Within ML-HSE06, amorphous Ge35As14S51 (remark: a learned potential made the glass) is found to have a predicted electronic gap not counting tail states of 2.30 eV.

Within ML-r2SCAN, Co0.83Nb0.04B0.13 amorphous alloy (remark: a learned potential made the glass) is found to have a ΔE_form of 0.06 eV atom⁻¹.

Lu5Ga3 (P63/mcm) was studied in ML-r2SCAN, where its predicted band gap Eg equals 0.00 eV.

The (114) surface of MgRhCu2 (I-4m2, tetragonal) was studied in ML-r2SCAN, where its electron work function equals 4.37 eV.

CuInSe2 (110) with an YSb (100) overlayer was studied in ML-r²SCAN+rVV10 (remark: this method failed a lab check), where its interfacial work of separation equals 0.64 J/m^2.

Within ML-r²SCAN+rVV10 with HSE06 band edges, TiN (001) on MgWO4 (010) (wolframite structure) is found to have a Schottky barrier Φn of 0.25 eV.

Within ML-r²SCAN+rVV10, P63/mmc Cr2AlC(0001) on Pnma PtSi(011) (remark: this method failed a lab check) is found to have an interfacial work of separation of 3.96 J/m^2.

Within an ML model of a dielectric-dependent hybrid+SOC, the Sr0.5Ca0.5TiO3/CaTiO3 heterojunction, coherently strained to (001)-oriented BiAlO3 (remark: this method failed a lab check) is found to have a conduction-band edge of CaTiO3 above that of Sr0.5Ca0.5TiO3 of 0.10 eV.

Within ML-r²SCAN with HSE06 band edges, a Ge atom occupying a P lattice site (Ge(P)) in AlBP3 (Pnma, orthorhombic) (remark: further charges may be stable) is found to have a (0/-) thermodynamic transition level above the valence band edge of 0.11 eV.

Within ML-HSEsol, GaGe3Te4 (Cm, monoclinic) (remark: without LO-TO splitting) is found to have an ω_max(Γ) of 201 cm^-1.

AgTaO3/KNbO3 on BaHf0.75Sn0.25O3(001) was studied in an ML model of a dielectric-dependent hybrid+SOC (remark: this method failed a lab check), where its valence-band edge of AgTaO3 above that of KNbO3 equals 0.19 eV.

NaHf7ZnC2N5 (Pmm2, orthorhombic) was studied in ML-r2SCAN, where its plasma energy ħω_p equals 3.75 eV.

Within an ML model of a dielectric-dependent hybrid+SOC, Ba0.5Pb0.5TiO3/Sr0.5Ca0.5Zr0.75Ti0.25O3 on LaGaO3(001) (remark: this method failed a lab check) is found to have a valence-band edge of Ba0.5Pb0.5TiO3 above that of Sr0.5Ca0.5Zr0.75Ti0.25O3 of 1.39 eV.

Within ML-r²SCAN on a learned potential's paths, O vacancy diffusion in Cs5Er2Ga3O10 (P4/mmm, tetragonal) (path: the easiest) is found to have an activation barrier for hopping of 0.63 eV.

The Co interstitial (Co(i)) in Cd2GeAs4 (Pnma, orthorhombic) was studied in an ML model of the study of a defect (r²SCAN, against HSE06's band edges) (remark: further charges may be stable), where its E_form (mid-gap Fermi level, growth conditions favoring the defect) equals 2.20 eV.

the NbB/GaP (001) metal-semiconductor junction was studied in ML-r²SCAN with HSE06 band edges (remark: this method failed a lab check), where its Schottky barrier Φn equals 1.14 eV.

Within ML-r²SCAN+rVV10, the (0001) surface of CaLa2Te4 (R-3m, rhombohedral) is found to have a γ_surf of 0.11 J/m^2.

Within ML-r2SCAN, HfNbVO6 (Cm) (remark: without LO-TO splitting) is found to have an ω_max(Γ) of 817 cm^-1.

Within ML-HSE06, SrFe2O4 (P21) is found to have a clamped-ion dielectric permittivity ε(∞) of 3.66.

InGa3P5Se4 (P63/mmc, hexagonal) was studied in ML-r²SCAN+rVV10, where its electron effective mass m* equals 0.82 m₀.

A neutral vacant O site (Va(O)) in Ag2PbGeO4 (Pc, monoclinic) (at the O-rich extreme) was studied in ML-HSE06, where its energy of formation equals 2.58 eV.

Within ML-r2SCAN, the (10-3) surface of Li2AsPPdO7 (P21/m, monoclinic) is found to have an ionization potential of 6.24 eV.

amorphous Si81La19 oxynitride with 33% N was studied in ML-r²SCAN+rVV10 (remark: a learned potential made the glass), where its ρ equals 3.52 g/cm^3.

a-Hf0.77Sr0.23O1.77 was studied in ML-r2SCAN (remark: a learned potential made the glass), where its DC dielectric constant equals 17.0.